A fitted model's guesses for possibly hypothetical materials:

1. BaPuF6 (P312): ML-r2SCAN meta-GGA m_h* (ab plane) 44 m_e
2. NiPd(CoO3)2 (R-3): ML-r²SCAN+U m_h* (ab plane) 4.5 m_e
3. Ra2SrB6O12 (R-3c): ML-r2SCAN meta-GGA m_h* (ab plane) 2.47 m_e
4. Rb6Sn2O7 (P-3): ML-r2SCAN meta-GGA m_h* (ab plane) 15.0 m_e
5. KLaFe(SN)6 (P-31c): ML-r2SCAN meta-GGA m_h* (ab plane) 11.1 m_e
6. BiKSnBr6 (P-31c): ML-r²SCAN+rVV10 m_h* (ab plane) 8.3 m_e
7. strontium metaantimonate (SrSb2O6) (P-31m): ML-r2SCAN meta-GGA m_h* (ab plane) 6.7 m_e
8. LaPaN2Se (I4mm): ML-r2SCAN meta-GGA m_h* (ab plane) 0.61 m_e
9. SrCu3O4 (P-62c): ML-r2SCAN meta-GGA m_h* (ab plane) 3.4 m_e
10. RbBa3SbO6 (R-3c): ML-r2SCAN meta-GGA m_h* (ab plane) 5.4 m_e
11. Ba2H2ICl (P4mm): ML-r2SCAN meta-GGA m_h* (ab plane) 1.58 m_e
12. gallium sesquitelluride (Ga2Te3) (I4_1md): ML-r²SCAN+rVV10 m_h* (ab plane) 0.48 m_e